Machine-learning estimates, not calculations

bcc Mo(111) covered by cubic VN(100); ML-r2SCAN+rVV10; work of separation per unit area: 3.01 J/m2